A fitted model's guesses for possibly hypothetical materials.

At the ML-HSE06 + SOC level, the interface of In0.125Ga0.875As0.125P0.875 with Ge, pseudomorphic on In0.75Al0.25P(110) (remark: this method failed a lab check) shows an electron barrier from the first layer into the second of -0.27 eV.
At the ML model of a dielectric-dependent hybrid + SOC level, β-AlGaO3/β-Al1.5In0.5O3 on β-AlIn0.25Ga0.75O3(−201) (remark: this method failed a lab check) shows an electron barrier from the first layer into the second of 0.16 eV.
At the ML-r2SCAN+rVV10 level, the (10-1) surface of Ga4Te5S in P21/m shows a surface energy of 0.27 J/m².
At the ML-r2SCAN+rVV10 with HSE06 band edges level, a Sb2S3 (100)/Ge4As2Te7 (0001) stack shows a valence offset (film less substrate) of -1.24 eV.
At the ML-r2SCAN+rVV10 level, amorphous In33Zn27As22Al18 oxide (remark: a learned potential made the glass) shows a formation energy of -1.99 eV/atom.
At the ML-r2SCAN+U level, Cu3MnO3 in P21/c shows a hole mass of 2.95 m_e.
At the ML-DFT-r2SCAN level, MnMg4N4(130) in I4/m shows a surface energy of 1.07 J/m².
According to ML-DFT-r2SCAN, ZrRuSi on top of ZnO (0001) has an interface energy of -2.35 J/m².
According to ML-DFT-r2SCAN, the (0001) surface of YNi6As4 in P-6m2 has a work function of 4.14 eV.
At the ML-DFT-r2SCAN level, V_Hf^{0} in HfB12 (hafnium dodecaboride) in P21 (Hf-rich growth conditions) shows a formation energy of 4.04 eV.
At the ML-DFT-r2SCAN level, the (11-23) surface of FeCo3P4Ir20 in R-3m shows a work function of 5.18 eV.
According to ML-DFT-r2SCAN, HgLi2SiO4(110) in Pmn21 has a surface energy of 0.56 J/m².